Task: estimate the ML-HSE06 result for the (10-1) surface of C15H10BrNO2 in Cc (from the bulk band edges).
Answer: E_vac − E_VBM 6.04 eV

Task: estimate the ML-HSE06 result for monoclinic Na3PtSc3O8(110) surface in C2/c (from the bulk band edges).
Answer: E_vac − E_VBM 4.94 eV

Task: estimate the ML-r2SCAN+rVV10 result for monoclinic Zn2Sc2O5(010) surface in P21/c (from the bulk band edges).
Answer: E_vac − E_VBM 5.89 eV

Q: What does ML-HSE06 give for monoclinic Na4NiRuO6(001) surface in C2 (from the bulk band edges)?
A: The E_vac − E_VBM is 3.27 eV.

Task: estimate the ML-HSE06 result for orthorhombic YGaO3(101) surface in Imma (from the bulk band edges).
Answer: E_vac − E_VBM 6.98 eV

Task: estimate the ML-r²SCAN result for triclinic Mg3BeSnGe3N8(011) surface in P1 (from the bulk band edges).
Answer: E_vac − E_VBM 5.63 eV

Task: estimate the ML-r2SCAN+rVV10 result for orthorhombic La3InSe6(110) surface in Cmc21 (from the bulk band edges).
Answer: E_vac − E_VBM 5.68 eV

Task: estimate the ML-HSE06 result for the (100) surface of Sm2(GeN2)3 in C2/m (from the bulk band edges) (remark: 4f levels left out).
Answer: E_vac − E_VBM 5.28 eV